Formula, Functional, Remark, Valence band offset ΔEv (positive if lower in the second layer) [eV]
Al0.9375Ga0.0625As0.3125Sb0.6875/InSb on GaSb(001), ML-HSE06 with spin–orbit coupling, this method failed a lab check, -0.8